the Y2SiO5(001)–RuAl(110) interface was studied in ML-r2SCAN+rVV10 with HSE06 band edges, where its φBn equals 3.19 eV.
Within ML-r2SCAN+rVV10 with HSE06 band edges, CuZn(110) on In2O3(110) (bixbyite structure) is found to have a φBn of -0.07 eV.
Within ML-r2SCAN+rVV10 with HSE06 band edges, the Sr-terminated SrZrO3(010)–Cd(0001) interface is found to have a φBn of 2.11 eV.
Within ML-r2SCAN+rVV10 with HSE06 band edges, the Al2SiO5(001)–Ta(110) interface is found to have a φBn of 3.04 eV.
the BaO(110)–Ti(0001) interface was studied in ML-r2SCAN+rVV10 with HSE06 band edges, where its φBn equals -0.16 eV.
Ga(010) on Si3N4(10−10) (β-silicon nitride structure) was studied in ML-r2SCAN+rVV10 with HSE06 band edges, where its φBn equals 3.30 eV.
the bixbyite-type In2O3(110)–TiAl(101) interface was studied in ML-r2SCAN+rVV10 with HSE06 band edges, where its φBn equals -0.59 eV.
the Si2N2O(110)–Ir(001) interface was studied in ML-r2SCAN+rVV10 with HSE06 band edges, where its φBn equals 4.44 eV.
Within ML-r2SCAN+rVV10 with HSE06 band edges, the Zr-terminated CaZrO3(010)–Al3Sc(111) interface is found to have a φBn of 1.63 eV.
Within ML-r2SCAN+rVV10 with HSE06 band edges, the Nb2O5(100)–TiN(001) interface is found to have a φBn of 0.38 eV.
Within ML-r2SCAN+rVV10 with HSE06 band edges, the Na2O(111)–TiAl(101) interface is found to have a φBn of 2.38 eV.
Within ML-r2SCAN+rVV10 with HSE06 band edges, Cu(001) on Li2O(111) (antifluorite structure) is found to have a φBn of 4.61 eV.
the Na2O(111)–Pb(111) interface was studied in ML-r2SCAN+rVV10 with HSE06 band edges, where its φBn equals 1.93 eV.
the MgCO3(10−14)–Au(001) interface was studied in ML-r2SCAN+rVV10 with HSE06 band edges, where its φBn equals 3.32 eV.
Within ML-r2SCAN+rVV10 with HSE06 band edges, Ag(001) on LiNbO3(11−20) (lithium niobate structure) is found to have a φBn of 0.69 eV.
the LiGaO2(100)–Rh(001) interface was studied in ML-r2SCAN+rVV10 with HSE06 band edges, where its φBn equals 1.98 eV.